Output of a DFT surrogate for real and hypothetical materials (not simulated directly):

ML-r2SCAN meta-GGA run on ordered ZnSn0.5Ge0.5As2 in I-42d, temperature: 300 finished: isotopically pure average lattice thermal conductivity at 300 K (r2SCAN, BTE) = 17.7 W/(m K)
ML-r2SCAN meta-GGA run on EuNbO6Ti in P1 finished: isotopically pure average lattice thermal conductivity at 300 K (r2SCAN, BTE) = 3.5 W/(m K)
ML-r2SCAN meta-GGA run on F4K2Sr in Pbam, T = 300 K finished: phonon thermal conductivity of the isotopically pure crystal = 2.12 W/(m K)
ML-r²SCAN+rVV10 run on CeGeTe4 in Cmc21 finished: isotopically pure average lattice thermal conductivity at 300 K (r2SCAN, BTE) = 1.59 W/(m K)
ML-r2SCAN meta-GGA run on CoHf2Se16YZr5 in P43212, T = 300 K finished: phonon thermal conductivity of the isotopically pure crystal = 1.47 W/(m K)
ML-r²SCAN+rVV10 run on K2AgNbSe4 in Fddd, at 300 K finished: phonon thermal conductivity of the isotopically pure crystal = 0.43 W/(m K)
ML-r²SCAN+rVV10 run on MgSe (magnesium selenide) in R3m, T = 300 K finished: phonon thermal conductivity of the isotopically pure crystal = 21.7 W/(m K)
ML-r2SCAN meta-GGA run on LaVO4 in Cm finished: isotopically pure average lattice thermal conductivity at 300 K (r2SCAN, BTE) = 2.88 W/(m K)
ML-r2SCAN meta-GGA run on AsCrFeO3Sr2 in P4/nmm, T = 300 K finished: phonon thermal conductivity of the isotopically pure crystal = 6.3 W/(m K)
ML-r²SCAN+rVV10 run on AgAlSSe in Cc finished: isotopically pure average lattice thermal conductivity at 300 K (r2SCAN, BTE) = 0.77 W/(m K)
ML-r2SCAN meta-GGA run on Na2O3Zn2 in P21/c finished: isotopically pure average lattice thermal conductivity at 300 K (r2SCAN, BTE) = 2.02 W/(m K)
ML-r²SCAN+rVV10 run on LiMgNaTe5Zn3 in Cc, temperature: 300 finished: isotopically pure average lattice thermal conductivity at 300 K (r2SCAN, BTE) = 3.3 W/(m K)
ML-r2SCAN meta-GGA run on Pm2Se3 in R-3c finished: isotopically pure average lattice thermal conductivity at 300 K (r2SCAN, BTE) = 2.83 W/(m K)
ML-r²SCAN+rVV10 run on Mg2HgZn2S5 in I-4m2, at 300 K finished: phonon thermal conductivity of the isotopically pure crystal = 3.5 W/(m K)
ML-r²SCAN+U run on La2Mn4O11Sr2 in Cmmm, T = 300 K finished: phonon thermal conductivity of the isotopically pure crystal = 3.8 W/(m K)
ML-r²SCAN+rVV10 run on CuLi2Sb in F-43m, temperature: 300 finished: isotopically pure average lattice thermal conductivity at 300 K (r2SCAN, BTE) = 4.2 W/(m K)